Surrogate-model predictions

We ran ML-HSE06 on the (Be_i + C_O) complex in m-HfO2 (remark: shallow levels aren't counted) and found that its transition level below conduction band (+2/0) is 3.37 eV.